{"compound": "Cu2CdSnSe4", "space_group": "Pmn21", "method": "ML-r2SCAN shifted to the HSE06 gap", "index of refraction for c-polarized light (589 nm)": 3.16}